Estimated by a model fitted to DFT

ZrRh3(111) (Pm-3m)/MoSe2(0001) (P63/mmc) stack by ML-predicted r²SCAN+rVV10 (remark: this method failed a lab check: work of separation) => work of separation 1.8 J/m²
Nb(110) (Im-3m)/Ag2BaSnS4(001) (I222) stack by ML-predicted r²SCAN+rVV10 (remark: this method failed a lab check: work of separation) => work of separation 2.73 J/m²
BaO(100) (Fm-3m)/LaCuOS(102) (P4/nmm) stack by ML-predicted r²SCAN+rVV10 => work of separation 0.98 J/m²
Cr(110) on V2O5(001) by ML-predicted r²SCAN+rVV10 (remark: this method failed a lab check: a work of adhesion's change between two substrates) => work of separation 2.17 J/m²
HfSiS(001) (P4/nmm)/BaO(100) (Fm-3m) stack by ML-predicted r²SCAN+rVV10 (remark: this method failed a lab check: work of separation) => work of separation 0.44 J/m²
RuAl(100) (Pm-3m)/TiTc(111) (Pm-3m) stack by ML-predicted r²SCAN+rVV10 => work of separation 5.76 J/m²
TbHg(100) (Pm-3m)/NbRu(110) (P4/mmm) stack by ML-predicted r²SCAN+rVV10 => work of separation 3.46 J/m²
F-43m VFeSb(110) on P21/c Ca3WO6(010) by ML-predicted r²SCAN+rVV10 => work of separation 1.86 J/m²
Ba2MgWO6(100) (Fm-3m)/Si(110) (Fd-3m) stack by ML-predicted r²SCAN+rVV10 => work of separation 1.67 J/m²
Mo5Ge3(101) (I4/mcm)/MgTiO3(01-12) (R-3) stack by ML-predicted r²SCAN+rVV10 (remark: this method failed a lab check: work of separation) => work of separation 1.74 J/m²
Nb3Si2(110) (P4/mbm)/TaSb2(10-1) (C2/m) stack by ML-predicted r²SCAN+rVV10 => work of separation 3.2 J/m²
Ni2Si(001) (Pnma)/Rb2Te(111) (Fm-3m) stack by ML-predicted r²SCAN+rVV10 (remark: this method failed a lab check: work of separation) => work of separation 0.7 J/m²
Al(111) on Mo2N(001) by ML-predicted r²SCAN+rVV10 (remark: this method has passed no lab check, and failed one on pairs that react) => work of separation 2.92 J/m²
P4/mmm TaRu(101) on Fm-3m NiO(100) by ML-predicted r²SCAN+rVV10 (remark: this method failed a lab check: work of separation) => work of separation 2.37 J/m²
Cd(0001) on polar orthorhombic hafnia-type ZrO2(110) by ML-predicted r²SCAN+rVV10 (remark: this method failed a lab check: a work of adhesion's change between two substrates) => work of separation 0.71 J/m²
Nb2GaC(0001) (P63/mmc)/Rb2PtC2(10-10) (P-3m1) stack by ML-predicted r²SCAN+rVV10 (remark: this method failed a lab check: work of separation) => work of separation 0.52 J/m²
Sn(100) on TaN-terminated Ta2N(11−21) by ML-predicted r²SCAN+rVV10 (remark: this method has passed no lab check, and failed one on pairs that react) => work of separation 2.39 J/m²
BaTiO3(100) (Amm2)/SiS2(110) (Ibam) stack by ML-predicted r²SCAN+rVV10 => work of separation 0.38 J/m²
Cmcm TiSi2(010) on P-6m2 WC(10-10) by ML-predicted r²SCAN+rVV10 => work of separation 4.02 J/m²
Fe3Si(110) (Fm-3m)/CaZrO3(100) (Pnma) stack by ML-predicted r²SCAN+rVV10 (remark: this method failed a lab check: work of separation) => work of separation 1.92 J/m²
P63/m AcCl3(10-10) on Fm-3m Cs2TeBr6(111) by ML-predicted r²SCAN+rVV10 => work of separation 0.21 J/m²
GaN(110) (F-43m)/Ca2SnO4(010) (Pbam) stack by ML-predicted r²SCAN+rVV10 => work of separation 2.48 J/m²